Rough figures, taken from calculations and perturbed at random.

When the molybdenum(110)/wurtzite-type zinc oxide (10−10) interface (remark: this method failed a lab check: a work of adhesion's change between two substrates) is treated with approximate r2SCAN+rVV10, the W_sep is about 2.66 J/m^2.
Question: For the cobalt aluminide (110)/zirconia(001) (baddeleyite type) interface (remark: this method failed a lab check: a work of adhesion's change between two substrates), what is the W_sep in approximate r2SCAN+rVV10? Answer: about 1.69 J/m^2.
Method: approximate r2SCAN+rVV10; property: W_sep; structure: β′-TaRu(110) on trigonal palladium thiophosphate (0001) (remark: this method failed a lab check: work of separation); value: 2.3 J/m^2.
The predicted W_sep for trigonal SrMg2Bi2(0001) on rhombohedral yttrium oxyfluoride (0001), using approximate r2SCAN+rVV10, is about 0.92 J/m^2.
The approximate r2SCAN+rVV10 data give the W_sep for rhombohedral lanthanum aluminate (0001) on hexagonal molybdenum disulfide (0001) as 0.1 J/m^2.
For the tungsten(110)/Sr-ended orthorhombic perovskite-type strontium zirconate (101) interface (remark: this method failed a lab check: a work of adhesion's change between two substrates), approximate r2SCAN+rVV10 gives the W_sep as 1.2 J/m^2.
For the silver(111)/zirconia(210) (polar orthorhombic hafnia type) interface (remark: this method failed a lab check: a work of adhesion's change between two substrates), the W_sep expected from approximate r2SCAN+rVV10 is 0.31 J/m^2.
Approximate r2SCAN+rVV10 | orthorhombic Cu3Sn(100) on trigonal hafnium disulfide (0001) (remark: this method failed a lab check: work of separation) | W_sep | about 0.29 J/m^2
Q: What is the approximate r2SCAN+rVV10 W_sep for zircon-type hafnium silicate (110) on orthorhombic Ba3P4(100)? A: about 1.25 J/m^2.
For cubic TiRu(110) on orthorhombic BaAg2(112), the approximate r2SCAN+rVV10 W_sep is about 2.25 J/m^2.
For the W_sep for CsCl-type TbZn(110) on tetragonal zinc tin arsenide (110) (remark: this method failed a lab check: work of separation), the approximate r2SCAN+rVV10 value is 2.6 J/m^2.
The approximate r2SCAN+rVV10 prediction for the W_sep of Pnma NiSi(001) on P63/mmc NiAs(10-11) is 3.05 J/m^2.
Result for Fm-3m Ni(111) on P4/nmm LaCuOSe(101) (remark: this method failed a lab check: work of separation), approximate r2SCAN+rVV10 level, W_sep: 1.62 J/m^2.
In the approximate r2SCAN+rVV10 description of Fd-3m C(100) on P63/mmc MoTe2(0001), the W_sep is about 0.68 J/m^2.
The short answer is that the approximate r2SCAN+rVV10 W_sep for orthorhombic Ir3Si4(100) on rhombohedral NaTmS2(10-11) (remark: this method failed a lab check: work of separation) is 1.47 J/m^2.
Method: approximate r2SCAN+rVV10; property: W_sep; structure: the palladium(111)/molybdenum disilicide-type molybdenum disilicide (110) interface (remark: this method failed its lab check); value: about 5.13 J/m^2.
